Cu7Ga [Fm-3m] / ML-r2SCAN (remark: without LO-TO splitting) / highest zone-center phonon: 258 cm⁻¹
cubic Sr3Al6Si2O16 (110) [Fd-3m, cubic], from the bulk band edges / ML-HSE06 / ionization energy: 6.39 eV